Machine-learning estimates, not calculations

estimated r²SCAN+rVV10 gives CoSi (111)/Cr₃Si (100) a separation work of 4.38 J m-2.
estimated r²SCAN+rVV10 predicts that TmMg (110)/δ-NbN (100) has a separation work of 2.72 J m-2.